Machine-learning estimates, not calculations

At the ML-r2SCAN+rVV10 level, the Ca2Nb2O7 (110) [Fd-3m]/InNbO4 (110) [P2/c] interface shows a work of separation of 1.2 J/m2.
According to ML-r2SCAN+rVV10, the TaP (103) [I41md]/Sr3BiN (110) [Pm-3m] interface (remark: this method failed a lab check: work of separation) has a work of separation of 1.2 J/m2.
According to ML-r2SCAN+rVV10, the TbAs (100) [Fm-3m]/La2O3 (0001) [P-3m1] interface (remark: this method failed a lab check: work of separation) has a work of separation of 0.8 J/m2.
At the ML-r2SCAN+rVV10 level, I4/mcm Pt3Ge(112) on Fd-3m ZrW2(110) shows a work of separation of 5.9 J/m2.
At the ML-r2SCAN+rVV10 level, the Pd (111) [Fm-3m]/Ti3InN (110) [Pm-3m] interface shows a work of separation of 5.1 J/m2.
At the ML-r2SCAN+rVV10 level, the TaB2 (0001) [P6/mmm]/Ag3Sn (100) [Pmmn] interface shows a work of separation of 3.5 J/m2.
According to ML-r2SCAN+rVV10, the Ca (110) [Fm-3m]/Pd5B2 (100) [C2/c] interface has a work of separation of 2.6 J/m2.
At the ML-r2SCAN+rVV10 level, the RuAl (110) [Pm-3m]/SrNbO3 (010) [Pnma] interface shows a work of separation of 3.1 J/m2.